Machine-learning estimates for known or invented materials

MnP-type NiGe(111) with a Re(0001) overlayer by ML-r2SCAN+rVV10 (remark: this method failed a lab check) → ideal work of separation 3.7 J m⁻²
Ta-terminated TaN(0001) (tungsten carbide type) with a Rh(001) overlayer by ML-r2SCAN+rVV10 (remark: this method failed a lab check) → ideal work of separation 6.6 J m⁻²
Pb(001) on ZrSi(210) (FeB structure) by ML-r2SCAN+rVV10 (remark: this method failed a lab check) → ideal work of separation 1.2 J m⁻²
α-MoB-type WB(110) with a Tl(0001) overlayer by ML-r2SCAN+rVV10 (remark: this method failed a lab check) → ideal work of separation 1.4 J m⁻²
molybdenum disilicide-type WSi2(110) with a Ni(001) overlayer by ML-r2SCAN+rVV10 (remark: this method failed a lab check) → ideal work of separation 4.8 J m⁻²
β-YF3-type YF3(001) with an Ag(001) overlayer by ML-r2SCAN+rVV10 (remark: this method failed a lab check) → ideal work of separation 0.6 J m⁻²
monazite-type LaPO4(010) with a CoAl(110) overlayer by ML-r2SCAN+rVV10 (remark: this method failed a lab check) → ideal work of separation 0.6 J m⁻²
M′-fergusonite-type YTaO4(010) with a Cu(001) overlayer by ML-r2SCAN+rVV10 (remark: this method failed a lab check) → ideal work of separation 0.7 J m⁻²
CuAl2-type Mo2B(101) with an Au(111) overlayer by ML-r2SCAN+rVV10 (remark: this method failed a lab check) → ideal work of separation 3.3 J m⁻²
Fe(110) on Al-ended Ti2AlN(0001) (211 MAX structure) by ML-r2SCAN+rVV10 (remark: this method failed a lab check) → ideal work of separation 4.0 J m⁻²
Ir(111) on NbC(001) (rock salt structure) by ML-r2SCAN+rVV10 (remark: this method failed a lab check) → ideal work of separation 3.5 J m⁻²
Ta(110) on Ta-ended Ta2AlC(0001) (211 MAX structure) by ML-r2SCAN+rVV10 (remark: this method failed a lab check) → ideal work of separation 5.5 J m⁻²